Machine-learning estimates, not calculations

We ran surrogate r2SCAN+rVV10 on P-6m2 NbN(10-10) on P42/mnm ZnF2(110) (remark: this method failed a lab check: work of separation) and found that its interfacial work of separation is 0.96 J/m^2.
We ran surrogate r2SCAN+rVV10 on hexagonal MoTe2(0001) covered by Ti2C(111) (remark: this method failed a lab check: work of separation) and found that its interfacial work of separation is 2.24 J/m^2.
When Cu3TaTe4(110) covered by PbZrO3(100) is calculated with surrogate r2SCAN+rVV10, the interfacial work of separation is 0.53 J/m^2.
When Rh(110) covered by Hf5Ge3(10-10) is calculated with surrogate r2SCAN+rVV10, the interfacial work of separation is 5.53 J/m^2.
We ran surrogate r2SCAN+rVV10 on CuRhO2(10-11) covered by Li3N(11-20) and found that its interfacial work of separation is 2.54 J/m^2.
When Fm-3m Ag(111) on P63/mcm Zr5Al3C(10-10) is calculated with surrogate r2SCAN+rVV10, the interfacial work of separation is 2.5 J/m^2.
When Li3N(10-10) covered by YVO4(100) is calculated with surrogate r2SCAN+rVV10, the interfacial work of separation is 0.72 J/m^2.
When Cd2GeAs4(001) covered by Cs2PtCl6(100) is calculated with surrogate r2SCAN+rVV10, the interfacial work of separation is 0.18 J/m^2.
We ran surrogate r2SCAN+rVV10 on Bi2O2Se(103) covered by BaTi2O5(001) and found that its interfacial work of separation is 0.52 J/m^2.
When the rock salt-type HfN(110)–Ce(001) interface is calculated with surrogate r2SCAN+rVV10 (remark: this method has passed no lab check, and failed one on pairs that react), the interfacial work of separation is 3.13 J/m^2.
When Ta3B2(110) covered by Hf3AlN(010) is calculated with surrogate r2SCAN+rVV10, the interfacial work of separation is 5.76 J/m^2.
We ran surrogate r2SCAN+rVV10 on Ce(001) on TiSi(210) (FeB structure) (remark: this method has passed no lab check, and failed one on pairs that react) and found that its interfacial work of separation is 2.37 J/m^2.
When Ta(110) covered by PtAl(100) is calculated with surrogate r2SCAN+rVV10, the interfacial work of separation is 3.99 J/m^2.
We ran surrogate r2SCAN+rVV10 on Ta3N5(001) covered by Al(110) (remark: this method failed a lab check: work of separation) and found that its interfacial work of separation is 1.8 J/m^2.
We ran surrogate r2SCAN+rVV10 on I-43d Y2C3(100) on Pm-3m MgAu(100) and found that its interfacial work of separation is 1.96 J/m^2.
When YbIn(110) covered by V8N(100) is calculated with surrogate r2SCAN+rVV10, the interfacial work of separation is 3.09 J/m^2.